Values estimated by a neural network for materials that may not exist (not first-principles results).

We ran ML-r²SCAN with HSE06's shift on amorphous Y72Si15Hf13 oxide (remark: a learned potential made the glass; this method failed a lab check) and found that its predicted optical gap E_opt from Tauc extrapolation is 5.6 eV. When a-Zr0.34Ti0.29Y0.22Te0.15O1.89 is calculated with ML-r²SCAN with HSE06's shift (remark: a learned potential made the glass; this method failed a lab check), the predicted optical gap E_opt from Tauc extrapolation is 4.1 eV. We ran ML-r²SCAN with HSE06's shift on a-SiAlOxNy (Si:Al = 55:45, O:N = 67:33) (remark: a learned potential made the glass; this method failed a lab check) and found that its predicted optical gap E_opt from Tauc extrapolation is 5.4 eV. When a-SiWLiOxNy (Si:W:Li = 65:28:7, O:N = 33:67) is calculated with ML-r²SCAN with HSE06's shift (remark: a learned potential made the glass; this method failed a lab check), the predicted optical gap E_opt from Tauc extrapolation is 3.4 eV. We ran ML-r²SCAN with HSE06's shift on a-Bi0.21Si0.09Se0.7 (remark: a learned potential made the glass; this method failed a lab check) and found that its predicted optical gap E_opt from Tauc extrapolation is 1.4 eV. We ran ML-r²SCAN with HSE06's shift on a-Ge0.12As0.22Te0.39S0.27 (remark: a learned potential made the glass; this method failed a lab check) and found that its predicted optical gap E_opt from Tauc extrapolation is 0.9 eV. We ran ML-r²SCAN with HSE06's shift on a-Al0.48Ta0.41Zr0.11O1.965 (remark: a learned potential made the glass; this method failed a lab check) and found that its predicted optical gap E_opt from Tauc extrapolation is 4.9 eV. We ran ML-r²SCAN with HSE06's shift on amorphous Hf71Al13Zr9Si7 oxynitride with 35% N (remark: a learned potential made the glass; this method failed a lab check) and found that its predicted optical gap E_opt from Tauc extrapolation is 3.6 eV. We ran ML-r²SCAN with HSE06's shift on amorphous Zr56Si26Sc18 oxynitride with 72% N (remark: a learned potential made the glass; this method failed a lab check) and found that its predicted optical gap E_opt from Tauc extrapolation is 3.1 eV. We ran ML-r²SCAN with HSE06's shift on amorphous Si48Mg28B24 oxide (remark: a learned potential made the glass; this method failed a lab check) and found that its predicted optical gap E_opt from Tauc extrapolation is 6.6 eV. We ran ML-r²SCAN with HSE06's shift on a-SiAlOxNy (Si:Al = 53:47, O:N = 50:50) (remark: a learned potential made the glass; this method failed a lab check) and found that its predicted optical gap E_opt from Tauc extrapolation is 5.0 eV. We ran ML-r²SCAN with HSE06's shift on Ag0.84Ge0.16 amorphous alloy (remark: a learned potential made the glass; this method failed a lab check) and found that its predicted optical gap E_opt from Tauc extrapolation is 1.9 eV. We ran ML-r²SCAN with HSE06's shift on amorphous Na44Si43B13 oxide (remark: a learned potential made the glass; this method failed a lab check) and found that its predicted optical gap E_opt from Tauc extrapolation is 5.7 eV. When amorphous Ni67Bi17Mg16 oxide is calculated with ML-r²SCAN with HSE06's shift (remark: a learned potential made the glass; this method failed a lab check), the predicted optical gap E_opt from Tauc extrapolation is 3.4 eV. When a-Nb0.52Zr0.28Si0.12Hf0.08O2.26 is calculated with ML-r²SCAN with HSE06's shift (remark: a learned potential made the glass; this method failed a lab check), the predicted optical gap E_opt from Tauc extrapolation is 4.4 eV. We ran ML-r²SCAN with HSE06's shift on a-Hf0.78Ti0.22O2 (remark: a learned potential made the glass; this method failed a lab check) and found that its predicted optical gap E_opt from Tauc extrapolation is 4.3 eV. When amorphous Ti61La20Pt19 oxide is calculated with ML-r²SCAN with HSE06's shift (remark: a learned potential made the glass; this method failed a lab check), the predicted optical gap E_opt from Tauc extrapolation is 3.9 eV. When amorphous Ge28As18Se54 is calculated with ML-r²SCAN with HSE06's shift (remark: a learned potential made the glass; this method failed a lab check), the predicted optical gap E_opt from Tauc extrapolation is 1.4 eV. When amorphous Si64Bi20Fe16 oxynitride with 48% N is calculated with ML-r²SCAN with HSE06's shift (remark: a learned potential made the glass; this method failed a lab check), the predicted optical gap E_opt from Tauc extrapolation is 3.5 eV. When a-Al0.74Mg0.14Si0.09Ca0.03O1.46 is calculated with ML-r²SCAN with HSE06's shift (remark: a learned potential made the glass; this method failed a lab check), the predicted optical gap E_opt from Tauc extrapolation is 5.5 eV. When amorphous Ta41Hf29Al19Zr11 oxide is calculated with ML-r²SCAN with HSE06's shift (remark: a learned potential made the glass; this method failed a lab check), the predicted optical gap E_opt from Tauc extrapolation is 4.9 eV. We ran ML-r²SCAN with HSE06's shift on a-Ge0.19As0.08Sb0.09P0.64 (remark: a learned potential made the glass; this method failed a lab check) and found that its predicted optical gap E_opt from Tauc extrapolation is 1.1 eV. When a-MgSiOxNy (Mg:Si = 54:46, O:N = 63:37) is calculated with ML-r²SCAN with HSE06's shift (remark: a learned potential made the glass; this method failed a lab check), the predicted optical gap E_opt from Tauc extrapolation is 4.7 eV. We ran ML-r²SCAN with HSE06's shift on amorphous Al77Si11Hf7Nb5 oxynitride with 17% N (remark: a learned potential made the glass; this method failed a lab check) and found that its predicted optical gap E_opt from Tauc extrapolation is 4.3 eV.